Surrogate-model predictions

1. α-quartz SiO2, Li_i-O_i complex: estimated HSE06 complex binding energy with E_F at mid-gap 2.14 eV
2. Si2N2O in Cmc21, Cl on O's site next to interstitial H: estimated HSE06 complex binding energy, Cl_O(-1) + H_i(-1) → Cl_O–H_i(-2) -0.36 eV
3. monoclinic HfO2, N interstitial as a nearest neighbour of an extra Li atom between lattice sites: surrogate HSE06 energy released by the reaction Li_i(+1) + N_i(+3) → Li_i–N_i(+4) -0.15 eV
4. 3C-SiC in F-43m, extra Li atom between lattice sites and N occupying one C site on neighbouring sites: ML-estimated HSE06 binding energy (positive if they attract) (N_C(+1) + Li_i(+1) + 2 e⁻ → N_C–Li_i(0)) -0.25 eV